# A fitted model's guesses for real and hypothetical materials (not first-principles results)

- Tl2TeO3 (P21/c), F on O's site, in the growth that favours it most: ML-r²SCAN+rVV10 with HSE06 band edges (remark: further charges may be stable) ΔH<sub>f</sub> (E<sub>F</sub> = E<sub>VBM</sub> + E<sub>g</sub>/2) 0.3 eV
- orthorhombic potassium copper zirconium sulfide KCuZrS<sub>3</sub> (Cmcm, No. 63), sulfur vacancy, under the most favorable growth conditions for the defect: ML-r²SCAN+rVV10 with HSE06 band edges (remark: further charges may be stable) ΔH<sub>f</sub> (E<sub>F</sub> = E<sub>VBM</sub> + E<sub>g</sub>/2) 1.5 eV
- trigonal lutetium indium oxide Lu<sub>4</sub>In<sub>2</sub>O<sub>9</sub> (P-3c1, No. 165), antisite indium on the oxygen sublattice, under the most favorable growth conditions for the defect: ML-r²SCAN with HSE06 band edges (remark: further charges may be stable) ΔH<sub>f</sub> (E<sub>F</sub> = E<sub>VBM</sub> + E<sub>g</sub>/2) 3.6 eV
- orthorhombic strontium lanthanum gold selenide SrLaAuSe<sub>3</sub> (Pnma, No. 62), interstitial hydrogen atom: an ML model of the study of a defect (r²SCAN, against HSE06's band edges) (remark: further charges may be stable) mid-gap defect formation energy in the most favourable chemical-potential limit 1.7 eV
- orthorhombic thorium tin selenide ThSnSe<sub>3</sub> (Cmcm, No. 63), lithium at the tin position, under the most favorable growth conditions for the defect: ML-r²SCAN with HSE06 band edges (remark: further charges may be stable) ΔH<sub>f</sub> (E<sub>F</sub> = E<sub>VBM</sub> + E<sub>g</sub>/2) 0.0 eV
- orthorhombic scandium selenide Sc<sub>2</sub>Se<sub>3</sub> (Fddd, No. 70), oxygen at the selenium position: an ML model of the study of a defect (r²SCAN, against HSE06's band edges) (remark: further charges may be stable) mid-gap defect formation energy in the most favourable chemical-potential limit 1.0 eV
- ScVO4 (P2/c), Br on O's site, in the growth that favours it most: ML-r²SCAN with HSE06 band edges (remark: further charges may be stable) ΔH<sub>f</sub> (E<sub>F</sub> = E<sub>VBM</sub> + E<sub>g</sub>/2) 1.8 eV
- PbPdF5 (Pbcn), Pd vacancy, in the growth that favours it most: ML-r²SCAN with HSE06 band edges (remark: further charges may be stable) ΔH<sub>f</sub> (E<sub>F</sub> = E<sub>VBM</sub> + E<sub>g</sub>/2) 2.0 eV